# Approximate values from a learned model for real and hypothetical materials

ML-GW (G₀W₀@r2SCAN) run on Sr2ZnPd3O6 (space group Fmmm) finished: estimated band-gap energy = 2.62 eV